Task: estimate the ML-r2SCAN with HSE06's shift result for non-crystalline Ge$_{27}$Se$_{62}$S$_{11}$ (remark: a learned potential made the glass; this method failed a lab check).
Answer: predicted Tauc gap 1.8 eV

Task: estimate the ML-r2SCAN with HSE06's shift result for amorphous N68Si18Al14 oxynitride with 29% N (remark: a learned potential made the glass; this method failed a lab check).
Answer: predicted Tauc gap 4.2 eV

Q: What does ML-r2SCAN with HSE06's shift give for non-crystalline Si$_{0.52}$Hf$_{0.27}$La$_{0.21}$O$_{1.426}$N$_{0.313}$ (remark: a learned potential made the glass; this method failed a lab check)?
A: The predicted Tauc gap is 4.8 eV.

Q: What does ML-r2SCAN with HSE06's shift give for non-crystalline 64HfO$_2$-21WO$_3$-9GeO$_2$-6TiO$_2$ (mol%) (remark: a learned potential made the glass; this method failed a lab check)?
A: The predicted Tauc gap is 4.2 eV.

Task: estimate the ML-r2SCAN with HSE06's shift result for amorphous Si61Al39 oxynitride with 6% N (remark: a learned potential made the glass; this method failed a lab check).
Answer: predicted Tauc gap 6.2 eV

Q: What does ML-r2SCAN with HSE06's shift give for non-crystalline 78SiO$_2$-13Al$_2$O$_3$-9SrO (mol%) (remark: a learned potential made the glass; this method failed a lab check)?
A: The predicted Tauc gap is 6.8 eV.

Task: estimate the ML-r2SCAN with HSE06's shift result for amorphous P39Co35Si26 oxide (remark: a learned potential made the glass; this method failed a lab check).
Answer: predicted Tauc gap 4.4 eV

Task: estimate the ML-r2SCAN with HSE06's shift result for non-crystalline 82.9Bi$_2$O$_3$-7.6B$_2$O$_3$-9.5MgO (mol%) (remark: a learned potential made the glass; this method failed a lab check).
Answer: predicted Tauc gap 3.1 eV

Q: What does ML-r2SCAN with HSE06's shift give for non-crystalline 67.4HfO$_2$-29TiO$_2$-3.6Nb$_2$O$_5$ (mol%) (remark: a learned potential made the glass; this method failed a lab check)?
A: The predicted Tauc gap is 4.3 eV.

Task: estimate the ML-r2SCAN with HSE06's shift result for non-crystalline Sb$_{42}$As$_{28}$Se$_{19}$Te$_{11}$ (remark: a learned potential made the glass; this method failed a lab check).
Answer: predicted Tauc gap 0.5 eV

Q: What does ML-r2SCAN with HSE06's shift give for non-crystalline Si$_{0.72}$Ca$_{0.22}$Zr$_{0.06}$O$_{1.65}$N$_{0.087}$ (remark: a learned potential made the glass; this method failed a lab check)?
A: The predicted Tauc gap is 5.7 eV.

Q: What does ML-r2SCAN with HSE06's shift give for non-crystalline 71SiO$_2$-18.7K$_2$O-7.7Na$_2$O-2.6Li$_2$O (mol%) (remark: a learned potential made the glass; this method failed a lab check)?
A: The predicted Tauc gap is 5.6 eV.

Task: estimate the ML-r2SCAN with HSE06's shift result for non-crystalline As$_{58}$In$_{17}$Ba$_{25}$ (remark: a learned potential made the glass; this method failed a lab check).
Answer: predicted Tauc gap 1.4 eV

Q: What does ML-r2SCAN with HSE06's shift give for non-crystalline 77.4ZrO$_2$-19Ta$_2$O$_5$-3.6HfO$_2$ (mol%) (remark: a learned potential made the glass; this method failed a lab check)?
A: The predicted Tauc gap is 4.9 eV.

Q: What does ML-r2SCAN with HSE06's shift give for non-crystalline Si$_{0.87}$Ca$_{0.13}$O$_{0.592}$N$_{0.852}$ (remark: a learned potential made the glass; this method failed a lab check)?
A: The predicted Tauc gap is 5.0 eV.

Q: What does ML-r2SCAN with HSE06's shift give for non-crystalline Si$_{17}$Sb$_{25}$Ge$_{11}$Te$_{47}$ (remark: a learned potential made the glass; this method failed a lab check)?
A: The predicted Tauc gap is 0.7 eV.

Task: estimate the ML-r2SCAN with HSE06's shift result for non-crystalline P$_{0.72}$Y$_{0.28}$O$_{1.351}$N$_{0.579}$ (remark: a learned potential made the glass; this method failed a lab check).
Answer: predicted Tauc gap 5.3 eV

Task: estimate the ML-r2SCAN with HSE06's shift result for non-crystalline Ge$_{20}$Ti$_{52}$Se$_{28}$ (remark: a learned potential made the glass; this method failed a lab check).
Answer: predicted Tauc gap 2.5 eV

Q: What does ML-r2SCAN with HSE06's shift give for amorphous La56Zr37Y7 oxide (remark: a learned potential made the glass; this method failed a lab check)?
A: The predicted Tauc gap is 5.2 eV.

Task: estimate the ML-r2SCAN with HSE06's shift result for non-crystalline 95.3ZrO$_2$-4.7Lu$_2$O$_3$ (mol%) (remark: a learned potential made the glass; this method failed a lab check).
Answer: predicted Tauc gap 5.1 eV

Task: estimate the ML-r2SCAN with HSE06's shift result for non-crystalline Ge$_{24}$Se$_{57}$Te$_{19}$ (remark: a learned potential made the glass; this method failed a lab check).
Answer: predicted Tauc gap 1.3 eV

Task: estimate the ML-r2SCAN with HSE06's shift result for non-crystalline 35.3Bi$_2$O$_3$-49.6BaO-15La$_2$O$_3$ (mol%) (remark: a learned potential made the glass; this method failed a lab check).
Answer: predicted Tauc gap 3.2 eV

Task: estimate the ML-r2SCAN with HSE06's shift result for non-crystalline La$_{0.78}$Si$_{0.12}$Hf$_{0.1}$O$_{0.962}$N$_{0.432}$ (remark: a learned potential made the glass; this method failed a lab check).
Answer: predicted Tauc gap 3.3 eV

Q: What does ML-r2SCAN with HSE06's shift give for non-crystalline 69.3ZnO-30.7B$_2$O$_3$ (mol%) (remark: a learned potential made the glass; this method failed a lab check)?
A: The predicted Tauc gap is 4.1 eV.